Estimated by a model fitted to DFT

* Cmmm BiTi8O7(010) on P6322 Ni3N(0001): estimated r2SCAN+rVV10 work of separation 3.1 J/m²
* PrH2(111) (Fm-3m)/BaCu2S2(100) (Pnma) interface: estimated r2SCAN+rVV10 (remark: this method failed a lab check: work of separation) work of separation 1.5 J/m²
* Ir2P(111) (Fm-3m)/Pt(110) (Fm-3m) interface: estimated r2SCAN+rVV10 work of separation 3.8 J/m²
* Cmcm NiB(010) on P-3m1 SrZn2As2(10-11): estimated r2SCAN+rVV10 (remark: this method failed a lab check: work of separation) work of separation 1.1 J/m²
* W5Si3(110) (I4/mcm)/MgCu2(110) (Fd-3m) interface: estimated r2SCAN+rVV10 work of separation 3.7 J/m²
* P63/mmc Mg(0001) on P-43m Cu3NbS4(110): estimated r2SCAN+rVV10 (remark: this method failed a lab check: work of separation) work of separation 1 J/m²
* Zr2Si(001) (I4/mcm)/BaHfN2(001) (P4/nmm) interface: estimated r2SCAN+rVV10 (remark: this method failed a lab check: work of separation) work of separation 0.9 J/m²
* I-42d CuGaS2(101) on R-3m BaSiF6(11-20): estimated r2SCAN+rVV10 work of separation 0.3 J/m²
* CoSn2(101) (I4/mcm)/MoSi2(101) (I4/mmm) interface: estimated r2SCAN+rVV10 work of separation 2.5 J/m²
* TiN(001) on a CuAl2-type Ta2Si(112) substrate: estimated r2SCAN+rVV10 (remark: this method has passed no lab check, and failed one on pairs that react) work of separation 2.7 J/m²
* Na(111) (Im-3m)/Ag2SeO4(001) (Fddd) interface: estimated r2SCAN+rVV10 (remark: this method failed a lab check: work of separation) work of separation 1.3 J/m²
* RuB2(100) (Pmmn)/GaAs(111)A (F-43m) interface: estimated r2SCAN+rVV10 (remark: this method failed a lab check: work of separation) work of separation 1.6 J/m²
* ScPd3(100) (Pm-3m)/Hf(0001) (P63/mmc) interface: estimated r2SCAN+rVV10 work of separation 4.9 J/m²
* ZrTe(11-20) (P-6m2)/Pt(100) (Fm-3m) interface: estimated r2SCAN+rVV10 work of separation 3.6 J/m²
* P21/m Ir4Si5(100) on Pnma PtSi(100): estimated r2SCAN+rVV10 work of separation 3.5 J/m²
* HfMo2(111) (Fd-3m)/Al4C3(0001) (R-3m) interface: estimated r2SCAN+rVV10 (remark: this method failed a lab check: work of separation) work of separation 2.4 J/m²